Surrogate-model predictions for materials that may not exist (not first-principles results)

We ran ML-r²SCAN+rVV10 on SnIn<sub>2</sub>ZnAs<sub>4</sub> [I-4, No. 82] and found that its Young's modulus is 81 GPa.

When FeWSi<sub>2</sub> [P4/mmm, No. 123] is calculated with ML-r2SCAN, the Young's modulus is 346 GPa.

When ScTlCF<sub>2</sub> [P3m1, No. 156] is calculated with ML-r2SCAN, the Young's modulus is 98 GPa.

When Mg4ZnPt6Au [Cm] is calculated with ML-r2SCAN, the Young's modulus is 166 GPa.